Predictions of a model fitted to DFT for real and hypothetical materials (not simulated directly):

CaScRh₂Ge₂ in No. 31 by ML-r2SCAN+rVV10 -> density 6.71 g/cm³